Machine-learning estimates, not calculations

RuB<sub>2</sub>(110) (ruthenium diboride type)–CuAu(101) interface
functional: ML-predicted r2SCAN+rVV10
remark: this method has passed no lab check, and failed one on pairs that react
W<sub>sep</sub>: 2.9 J/m2

R3m CsGeI3(11-20) on F-43m TiCoSb(110)
functional: ML-predicted r2SCAN+rVV10
W<sub>sep</sub>: 1.3 J/m2

Fm-3m Co2FeAl(110) on Fdd2 Au2O3(110)
functional: ML-predicted r2SCAN+rVV10
remark: this method failed a lab check: work of separation
W<sub>sep</sub>: 4.2 J/m2

Pnma Ru2Si(100) on Fm-3m MgSe(100)
functional: ML-predicted r2SCAN+rVV10
remark: this method failed a lab check: work of separation
W<sub>sep</sub>: 2 J/m2

film of TbTe(100) on Mg<sub>3</sub>P<sub>2</sub>(100)
functional: ML-predicted r2SCAN+rVV10
remark: this method failed a lab check: work of separation
W<sub>sep</sub>: 0.8 J/m2

film of Ti<sub>5</sub>Si<sub>4</sub>(001) on Mn<sub>2</sub>Au(001)
functional: ML-predicted r2SCAN+rVV10
W<sub>sep</sub>: 3.4 J/m2

P42/mnm CrO2(100) on Fd-3m ZnGa2O4(100)
functional: ML-predicted r2SCAN+rVV10
remark: this method failed a lab check: work of separation
W<sub>sep</sub>: 1.6 J/m2

film of TmMg(110) on Li(110)
functional: ML-predicted r2SCAN+rVV10
W<sub>sep</sub>: 1.5 J/m2

film of Pd(100) on La<sub>4</sub>Ti<sub>3</sub>O<sub>12</sub>(0001)
functional: ML-predicted r2SCAN+rVV10
remark: this method failed a lab check: work of separation
W<sub>sep</sub>: 1.2 J/m2

film of TiSi<sub>2</sub>(010) [Cmcm] on DyH<sub>2</sub>(110)
functional: ML-predicted r2SCAN+rVV10
W<sub>sep</sub>: 2.3 J/m2

film of CaO<sub>2</sub>H<sub>2</sub>(0001) on PbI<sub>2</sub>(0001) [4H polytype]
functional: ML-predicted r2SCAN+rVV10
W<sub>sep</sub>: 0.2 J/m2

film of La<sub>4</sub>Ti<sub>3</sub>O<sub>12</sub>(0001) on BiTaO<sub>4</sub>(010)
functional: ML-predicted r2SCAN+rVV10
W<sub>sep</sub>: 1.1 J/m2

film of Ru(10-10) on Ag<sub>2</sub>BaS<sub>2</sub>(10-11)
functional: ML-predicted r2SCAN+rVV10
remark: this method failed a lab check: work of separation
W<sub>sep</sub>: 1.9 J/m2

film of LaGa<sub>2</sub>(10-12) on YB<sub>6</sub>(110)
functional: ML-predicted r2SCAN+rVV10
W<sub>sep</sub>: 2.7 J/m2

film of Ag<sub>2</sub>BaGeS<sub>4</sub>(110) on CsCuO(110)
functional: ML-predicted r2SCAN+rVV10
W<sub>sep</sub>: 0.5 J/m2

film of Ti<sub>3</sub>InN(100) on Sr<sub>2</sub>Ta<sub>2</sub>O<sub>7</sub>(010)
functional: ML-predicted r2SCAN+rVV10
remark: this method failed a lab check: work of separation
W<sub>sep</sub>: 1.5 J/m2

film of Ti<sub>5</sub>Se<sub>4</sub>(100) on BaHI(001)
functional: ML-predicted r2SCAN+rVV10
remark: this method failed a lab check: work of separation
W<sub>sep</sub>: 0.2 J/m2

film of Ni<sub>2</sub>In<sub>3</sub>(10-10) on SrMg<sub>2</sub>As<sub>2</sub>(0001)
functional: ML-predicted r2SCAN+rVV10
remark: this method failed a lab check: work of separation
W<sub>sep</sub>: 1.3 J/m2

Cmcm YGe3(010) on F-43m CdTe(110)
functional: ML-predicted r2SCAN+rVV10
remark: this method failed a lab check: work of separation
W<sub>sep</sub>: 1.3 J/m2

film of Ni(111) on Hf<sub>2</sub>S(0001)
functional: ML-predicted r2SCAN+rVV10
W<sub>sep</sub>: 4.9 J/m2

film of TiGa<sub>3</sub>(001) on Mg(0001)
functional: ML-predicted r2SCAN+rVV10
W<sub>sep</sub>: 2.1 J/m2

film of SrMg<sub>2</sub>Bi<sub>2</sub>(10-11) on Zr<sub>3</sub>GeO<sub>8</sub>(101)
functional: ML-predicted r2SCAN+rVV10
W<sub>sep</sub>: 1.5 J/m2

Ir(001) on Nb2C(0001) (anti-CdI2 structure)
functional: ML-predicted r2SCAN+rVV10
remark: this method has passed no lab check, and failed one on pairs that react
W<sub>sep</sub>: 7 J/m2

film of ZnSiN<sub>2</sub>(120) on Li<sub>3</sub>PO<sub>4</sub>(100)
functional: ML-predicted r2SCAN+rVV10
W<sub>sep</sub>: 2 J/m2